About these data: all values are estimated by a machine-learned model of the named method and are neither calculated nor measured. Some random noise has been added.

The ML-estimated HSE06 number for the overall cluster binding energy (all species neutral, positive when more stable than the fully separated parts) of a single Zn2BV defect in Si is 4.0 eV.
System: interstitial C and Mn substituting for Ge in adjacent positions in the germanium lattice; functional: ML-estimated HSE06; defect-pair binding energy (all species neutral, positive for attraction): 2.8 eV.
The predicted pair dissociation energy (energy needed to split the neutral pair into isolated neutral defects) for O on the Si sublattice in the first coordination shell of one Sc atom in an interstitial position in SiGe, ordered as zinc blende (the real alloy is random), using ML-estimated HSE06, is about 2.7 eV.
Our ML-estimated HSE06 estimate of the neutral-pair binding energy for substitutional Mn and the Cr_Ge substitutional defect in adjacent positions in the Ge lattice is 2.25 eV.
Estimated binding energy (neutral pair relative to its separate neutral parts, positive if bound) for the Ag interstitial with one B atom in place of a host Ge atom as its nearest neighbour in SiGe, ordered as zinc blende (the real alloy is random) (ML-estimated HSE06): about 0.6 eV.
The neutral binding energy (referenced to the two isolated neutral defects, positive if pairing is favoured) for the nearest-neighbour pair of an interstitial vanadium atom and one Zr atom in an interstitial position in SiGe, ordered as zinc blende (the real alloy is random), according to ML-estimated HSE06, is about 1.3 eV.
Density functional theory with ML-estimated HSE06 puts the pair binding strength (energy by which the neutral pair lies below its separate neutral constituents) for the nearest-neighbour pair of H on the Ge sublattice and the Cu_Ge substitutional defect in germanium at 1.2 eV.
We report the ML-estimated HSE06 binding energy (drop in energy from two distant neutral defects to one neutral pair) for Fe substituting for Ge with Nb at a site normally held by Si as its nearest neighbour in SiGe, ordered as zinc blende (the real alloy is random) as about 2.4 eV.
Estimated neutral complex binding energy for the Bi_Si substitutional defect and a substitutional Pt atom side by side in Si (Fd-3m) (ML-estimated HSE06): 1.6 eV.
Applied to a defect pair in SiGe, ordered as zinc blende (the real alloy is random) with the Y-on-Ge substitution next to an interstitial F atom (remark: all defects neutral), ML-estimated HSE06 gives the defect-pair binding energy as 2.0 eV.
